Estimated by a model fitted to DFT

anatase titanium dioxide, diffusion of Ti-site Y via Ti vacancies, q=-5 by ML-predicted r²SCAN -> migration barrier 2.23 eV
β-silicon nitride, Pt diffusing interstitially, q=+2 by ML-r²SCAN -> migration barrier 0.61 eV
Cu2O (Pn-3m), C migration by the interstitial mechanism, cuprite, charge +2 by ML-estimated r²SCAN -> migration barrier 1.11 eV
rhombohedral lithium tantalate, Fe diffusing interstitially, q=0 by surrogate r²SCAN -> migration barrier 0.85 eV